Values estimated by a neural network for materials that may not exist (not calculations):

compound; space group; case; method; remark; ionization potential [eV]
GaP; P63mc; (21-30) surface, from the bulk band edges; ML-hybrid DFT (HSE06); -; 5.59
NaNO₃ (sodium nitrate); R-3c; (0001) surface, from the bulk band edges; ML-DFT (r2SCAN); -; 6.32
BaV2Cl12; C2; (001) surface, from the bulk band edges; ML-hybrid DFT (HSE06); -; 8.49
Ca₂NdRuO₆; Pc; (010) surface, from the bulk band edges; ML-DFT (r2SCAN); 4f levels left out; 5.65